Estimates, from a fitted model

Each compound, then its ML-estimated bandgap [eV]
Bi0.98Ce0.02GaO3 2.94
Cs2Ga5.7In0.3Ge3Te14 1.19
Sn9W6N20 1.40
Sn3As4 0.58
KNa3Te2 2.59
Ba3Ag2Ge2Se8 1.90
FeAsS0.96C0.04 (P21/c, no. 14) 0.13
NaSrB5O9 4.88
YSeI 3.00
Ag3As0.77Sb0.23S4 1.63
Mg0.97In0.15Ga1.83O4 5.02
Mn2.79Fe0.21O4 (I41/amd, no. 141) 2.02
LiP0.09Si2N2.91 5.77
BaAg2V2O7 2.32
BaMgSe2O8 5.01
MgAu4NiO8 1.84
BaLi2Sn0.03Ge0.97S4 3.57
EuIn2As1.9P0.1 0.12
YON 2.26
K0.6Na0.4EuPSe4 1.93
CsSn0.67Ge0.33Br3 1.91
LaO2 4.47
BaSnN2 1.74
V0.6Hf0.4N0.5O1.5 1.66